Q: What does ML-r2SCAN meta-GGA give for tetragonal Ca2Mn2OTe2F2 (space group I4/mmm, tetragonal)?
A: The conduction-band effective mass is 1.46 mₑ.

Q: What does ML-r²SCAN+rVV10 give for a neutral vacancy on the silver sublattice (V_Ag) in tetragonal Sc5Ag4Pd2 (space group P4/mmm, tetragonal) (Ag-rich)?
A: The defect formation enthalpy ΔH_f is 1.17 eV.

Task: estimate the ML-r2SCAN meta-GGA result for a-Ti93Y7 (remark: a learned potential made the glass).
Answer: formation energy 0.15 eV per atom

Q: What does ML-HSE06 hybrid DFT give for triclinic C19H17NO2 (space group P-1, triclinic)?
A: The estimated E_gap is 3.45 eV.